Estimated by a model fitted to DFT

formula, symmetry, system, method, migration barrier [eV]
silicon carbide (SiC), "P6₃mc, #186", "diffusion of C-site Sn via C vacancies, 4H, charge state +1", ML-estimated r²SCAN, 6.5